* GaAs0.6875P0.3125/Si0.5Ge0.5 on Ge(110): ML-HSE06+SOC (remark: this method failed a lab check) barrier height for electrons going from GaAs0.6875P0.3125 to Si0.5Ge0.5 -0.23 eV
* Si0.75Ge0.15625Sn0.09375–Si1−xGex (x = 0.90625) heterointerface on a (001) Si0.5Ge0.5 substrate: ML-HSE06+SOC (remark: this method failed a lab check) barrier height for electrons going from Si0.75Ge0.15625Sn0.09375 to Si0.09375Ge0.90625 0.33 eV
* Ge–In0.4375Ga0.5625As0.9375P0.0625 heterointerface on a (001) GaAs substrate: ML-HSE06+SOC (remark: this method failed a lab check) barrier height for electrons going from Ge to In0.4375Ga0.5625As0.9375P0.0625 -0.27 eV
* Hg0.375Cd0.625Se0.625Te0.375/Zn0.125Cd0.25Mg0.625Te on CdTe(001): ML-HSE06+SOC (remark: this method failed a lab check) barrier height for electrons going from Hg0.375Cd0.625Se0.625Te0.375 to Zn0.125Cd0.25Mg0.625Te 1.51 eV
* GaSb/In0.8125Al0.1875As on InP(001): ML-HSE06+SOC (remark: this method failed a lab check) barrier height for electrons going from GaSb to In0.8125Al0.1875As -0.78 eV
* Hg0.125Zn0.875S0.6875Te0.3125–In0.1875Al0.625Ga0.1875As heterointerface on a (001) GaAs substrate: ML-HSE06+SOC (remark: this method failed a lab check) barrier height for electrons going from Hg0.125Zn0.875S0.6875Te0.3125 to In0.1875Al0.625Ga0.1875As 0.41 eV
* MgxZn1−xO (x = 0.375)–InxAl1−xN (x = 0.375) heterointerface on a (0001) ZnO substrate: ML-HSE06+SOC (remark: this method failed a lab check) barrier height for electrons going from Mg0.375Zn0.625O to In0.375Al0.625N -0.52 eV
* In0.3125Al0.6875N/In0.1875Al0.5Ga0.3125N on GaN(0001): ML-HSE06+SOC (remark: this method failed a lab check) barrier height for electrons going from In0.3125Al0.6875N to In0.1875Al0.5Ga0.3125N 0.23 eV
* In0.1875Al0.125Ga0.6875As0.375P0.625–In0.8125Al0.1875As0.8125Sb0.1875 heterointerface on a (001) InAs substrate: ML-HSE06+SOC (remark: this method failed a lab check) barrier height for electrons going from In0.1875Al0.125Ga0.6875As0.375P0.625 to In0.8125Al0.1875As0.8125Sb0.1875 -0.21 eV
* ZnSe–InxAl1−xAs (x = 0.4375) heterointerface on a (001) GaAs substrate: ML-HSE06+SOC (remark: this method failed a lab check) barrier height for electrons going from ZnSe to In0.4375Al0.5625As 0.11 eV
* Hg0.5625Mg0.4375S0.625Se0.375–In0.3125Al0.25Ga0.4375As0.8125Sb0.1875 heterointerface on a (001) InAs substrate: ML-HSE06+SOC (remark: this method failed a lab check) barrier height for electrons going from Hg0.5625Mg0.4375S0.625Se0.375 to In0.3125Al0.25Ga0.4375As0.8125Sb0.1875 0.30 eV
* Al0.9375Ga0.0625P/In0.0625Al0.9375As0.3125P0.6875 on Al0.5Ga0.5P(001): ML-HSE06+SOC (remark: this method failed a lab check) barrier height for electrons going from Al0.9375Ga0.0625P to In0.0625Al0.9375As0.3125P0.6875 0.01 eV